# Values estimated by a neural network for materials that may not exist

We ran ML-HSE06 on a learned potential's paths on Ca migration by the vacancy mechanism in Ca2Sn7O16 [P-4b2] (charge: 2, path: the easiest) and found that its migration barrier is 1.60 eV. When V_O migration in CuO [P6_3mc, hexagonal] (ion charge: -2, path: the easiest) is calculated with ML-HSE06 on a learned potential's paths, the migration barrier is 1.04 eV. We ran ML-r2SCAN on a learned potential's paths on V_Y migration in Y3Au2 [P4/mbm, tetragonal] (path: the easiest) and found that its migration barrier is 0.66 eV. We ran ML-r2SCAN on a learned potential's paths on diffusion of interstitial strontium in SrAl2O(BO3)2 [R-3c, rhombohedral] (ion charge: 2, path: the easiest) and found that its migration barrier is 1.22 eV. When diffusion of interstitial nickel in Ni2TiO4 [P4_122, tetragonal] (ion charge: 2, path: the easiest) is calculated with ML-r2SCAN on a learned potential's paths, the migration barrier is 0.57 eV. When Ge migration by the interstitial mechanism in TiGe [Pnma] (path: the easiest) is calculated with ML-r2SCAN on a learned potential's paths, the migration barrier is 0.42 eV. When V_Ca migration in CaP3 [C2/m, monoclinic] (path: the easiest) is calculated with ML-r2SCAN on a learned potential's paths, the migration barrier is 0.93 eV. We ran ML-r2SCAN+rVV10 on a learned potential's paths on diffusion of interstitial potassium in KCu3S2 [C2/m, monoclinic] (ion charge: 2, path: the easiest) and found that its migration barrier is 0.31 eV. We ran ML-r2SCAN on a learned potential's paths on O migration by the vacancy mechanism in Hf5Si6Ge9O40 [P-421m] (charge: -2, path: the easiest) and found that its migration barrier is 1.26 eV. When diffusion of interstitial sulfur in Fe2VS4 [P-1, triclinic] (path: the easiest) is calculated with ML-r2SCAN on a learned potential's paths, the migration barrier is 0.50 eV. We ran ML-HSE06 on a learned potential's paths on V_B migration in Zn3BMo2N7 [C2/c, monoclinic] (ion charge: 3, path: the easiest) and found that its migration barrier is 2.17 eV. We ran ML-r2SCAN on a learned potential's paths on V_N migration in TaN [P-6m2, hexagonal] (path: the easiest) and found that its migration barrier is 4.25 eV. We ran ML-HSE06 on a learned potential's paths on V_Zn migration in ZnAl2O4 [Imma, orthorhombic] (ion charge: 2, path: the easiest) and found that its migration barrier is 0.33 eV. When diffusion of interstitial nickel in NiAu3O6 [P3_121, trigonal] (ion charge: 3, path: the easiest) is calculated with ML-r2SCAN+U on a learned potential's paths, the migration barrier is 0.88 eV. When V_Co migration in TiCoOsAl [F-43m, cubic] (path: the easiest) is calculated with ML-r2SCAN on a learned potential's paths, the migration barrier is 2.70 eV. When Cl migration by the vacancy mechanism in Mn5TeCl9 [P21212] (charge: -1, path: the easiest) is calculated with ML-r2SCAN on a learned potential's paths, the migration barrier is 0.51 eV. When diffusion of interstitial thulium in Tm5Nb2O12 [C2/m, monoclinic] (ion charge: 3, path: the easiest) is calculated with ML-r2SCAN on a learned potential's paths, the migration barrier is 2.23 eV. We ran ML-r2SCAN+rVV10 on a learned potential's paths on V_In migration in InSbTe3 [Pnma, orthorhombic] (ion charge: 3, path: the easiest) and found that its migration barrier is 1.05 eV. We ran ML-HSE06 on a learned potential's paths on diffusion of interstitial calcium in Ca3SmRhO6 [R-3c, rhombohedral] (ion charge: 2, path: the easiest) and found that its migration barrier is 0.27 eV. When V_K migration in KPtAs [P6_3/mmc, hexagonal] (path: the easiest) is calculated with ML-r2SCAN on a learned potential's paths, the migration barrier is 0.58 eV. We ran ML-r2SCAN+rVV10 on a learned potential's paths on diffusion of interstitial gallium in fcc Ga (path: the easiest) and found that its migration barrier is 0.02 eV. When V_Sc migration in BiSc3O6 [R-3m, rhombohedral] (ion charge: 1, path: the easiest) is calculated with ML-r2SCAN on a learned potential's paths, the migration barrier is 1.95 eV. When Nb migration by the vacancy mechanism in CaNbWO6 [Pc] (charge: 2, path: the easiest) is calculated with ML-HSE06 on a learned potential's paths, the migration barrier is 2.46 eV. We ran ML-HSE06 on a learned potential's paths on diffusion of interstitial fluorine in Ra5Sb3F [I4/mcm, tetragonal] (ion charge: -1, path: the easiest) and found that its migration barrier is 0.62 eV.